All values below are estimates from a machine-learned model of what the named method would give, not calculations or measurements. Some random noise has been added.

If ML-predicted HSE06 is used for Fe on Ge's site next to interstitial Co in diamond-cubic Ge (Fd-3m), the resulting binding energy (neutral defects, isolated defects minus complex) is about 1.35 eV.
The ML-predicted HSE06 prediction for the interstitial trapping energy of a vacant site bordered by two N in substitutional positions in diamond cubic Si (Fd-3m) after capturing an interstitial copper atom (remark: all defects neutral) is about 2.5 eV.
The ML-predicted r2SCAN+rVV10 data give the interfacial work of separation for Re(0001) on rutile-structured TiO2(101) with nitrogen at an areal density of 13.0 nm^-2 between them (remark: this method failed a lab check: a work of adhesion's change between two substrates) as about 0.6 J m⁻².
In the ML-predicted HSE06 description of the (Ag$_{Al}$–V$_{O}$) defect complex in θ-aluminium oxide, the association energy (isolated defects minus complex) for neutral defects is 6.4 eV.
For a system consisting of W(110) on SrMoO3(110) with a sheet density of 1.0e15 nitrogen atoms per cm² between them (remark: this method has passed no lab check, and failed one on pairs that react), the ML-predicted r2SCAN+rVV10 relaxed work of separation (impurity left on the energetically preferred surface) is about 2.3 J m⁻².
The ML-predicted HSE06 prediction for the E_bind for neutral defects (isolated defects minus complex) of an Au–As defect pair (Au_In–As_In) in ZB indium phosphide is 1.6 eV.
At the ML-predicted r²SCAN level, the work of adhesion (energy per area to part the interface into relaxed surfaces, leaving the impurity where the energy is lower) for W(110) deposited over 2.1e14 phosphorus atoms per square centimetre on TaN-terminated Ta2N(10-11) (remark: not checked against measurements) is about 2.9 J m⁻².
The ML-predicted r2SCAN+rVV10 value of the relaxed work of separation for a film of Cu(111) on LiF(110) with an amount of silicon equivalent to 3/4 ML at the interface (remark: this method failed a lab check: a work of adhesion's change between two substrates) is 0.4 J m⁻².
The E$_{b}$ for neutral pair from neutral constituents (isolated defects minus complex) that ML-predicted HSE06 assigns to P on C's site next to interstitial Al in C (Fd-3m) is 1.5 eV.
In this work, the Eb (neutral pair from neutral constituents, energy cost of separating the pair) for a ruthenium–sulfur defect pair (Ru(i)–S(i)) in monoclinic zirconium oxide at the ML-predicted HSE06 level is 3.4 eV.
